Q: What does ML-r2SCAN meta-GGA give for tetragonal Ga₂Ca₄O (space group P4/mmm)?
A: The lowest Drude plasma frequency is 1.7 eV.